Surrogate-model predictions for possibly hypothetical materials.

At the ML-r2SCAN+rVV10 with HSE06 band edges level, hexagonal MoSe₂(0001) covered by hexagonal Pt₂Ge(101̄0) (remark: this method failed a lab check) shows an electron barrier of 0.6 eV. According to ML-HSE06 + SOC, a GaSb₀.₆₂₅As₀.₃₇₅/Ga₀.₄₃₇₅Al₀.₅₆₂₅As heterostructure, strained to GaAs (001) (remark: this method failed a lab check) has a hole barrier from the first layer into the second of 1.1 eV. At the ML-DFT (r2SCAN) level, a neutral Pd vacancy in TaPdGe (space group Pnma) (Pd-rich) shows a defect formation energy of 1.2 eV. According to ML-r2SCAN+rVV10, monolayer WSSe (S side down) on HfN(100) has a unrelaxed work of separation of 1.4 J/m². At the ML-DFT (r2SCAN) level, NaZnF₃ (space group P1̄, No. 2) shows a hole mass of 4 m_e. According to ML-DFT (r2SCAN), B and Sc on each other's sites in Sc3B4 (space group Cmmm) (charge: 0) has an energy to exchange two nearby atoms of 7.2 eV. At the ML-r2SCAN+rVV10 on a learned potential's paths level, Ca migration by the interstitial mechanism in Ca3CdTe4 (space group P-43m) (charge: 2, path: the easiest) shows a migration barrier of 0.6 eV. According to ML-r2SCAN+rVV10, K2CeYSe4 (space group P2/m) has an energy of formation of -2.0 eV/atom. At the ML-DFT (r2SCAN) level, Sc₄MnInGa₂ (space group P3, No. 143) shows an estimated band gap of 0.0 eV. At the ML-r2SCAN+rVV10 level, a (101̄3)-oriented MgAl₂Se₄ surface (space group P3̄m1, No. 164) shows a surface energy of 0.4 J/m2. According to ML-DFT (r2SCAN), a largely disordered BaNb gate electrode on amorphous ZrO₂, interfacial oxygen 4.5 nm⁻² (remark: a learned potential made the glass; this method failed a lab check) has an effective work function of 3.4 eV. According to ML-r2SCAN+rVV10, monoclinic LuNbO₄(010) on top of orthorhombic BaMgF₄(010) (remark: this method failed a lab check) has a work of separation of 0.8 J/m². According to ML-r2SCAN+rVV10, SnS monolayer on a TiS₂ electrode has a unrelaxed work of separation of 0.4 J/m². At the ML-HSE06 + SOC level, GaAs0.0625Sb0.9375/In0.75Al0.25As0.125P0.875 on InP(001) (remark: this method failed a lab check) shows a hole barrier from the first layer into the second of 1.2 eV. According to ML-r2SCAN with HSE06 band edges, MgCu₂ in contact with CdSe(0001̄) (remark: this method failed a lab check) has an electron barrier of -0.1 eV. According to ML-DFT (r2SCAN), Cr₄GaC₂As (space group P6̄m2, No. 187) has a bulk modulus of 134 GPa. At the ML-r2SCAN with HSE06's shift level, (SnO₂)₀.₇₁₁(GeO₂)₀.₂₅₈(In₂O₃)₀.₀₃₁ glass (remark: a learned potential made the glass; this method failed a lab check) shows an estimated Tauc gap of 2.4 eV. At the ML-DFT (r2SCAN) level, a (112̄4)-oriented SrBeSi₂N₄ surface (space group P6̄2c, No. 190) shows an ionization energy of 4.4 eV. According to ML-DFT (r2SCAN), (Al₂O₃)₀.₃₇(WO₃)₀.₃₂₉(HfO₂)₀.₃₀₁ glass (remark: a learned potential made the glass) has a static dielectric constant of 11. At the ML-DFT (r2SCAN) level, a (001)-oriented ThAl₂Si₂ surface (space group I4/mmm, No. 139) shows a work function of 4.0 eV. At the ML-DFT (r2SCAN) level, Ca₂Pt₄Ga₃Si (space group P4̄m2, No. 115) shows a bulk modulus of 122 GPa. At the ML-DFT (r2SCAN) level, a (110)-oriented GaAl₃O₆ surface (space group C2/c, No. 15) (from the bulk band edges) shows an ionization energy of 7.5 eV. According to ML-r2SCAN+rVV10, CsKAg₄Te₂S (space group C2/m, No. 12) has a bulk modulus of 30 GPa. At the ML-DFT (r2SCAN) level, a (001)-oriented Ba₂Sr(BO₃)₂ surface (space group C2/m, No. 12) shows a surface energy of 0.6 J/m2.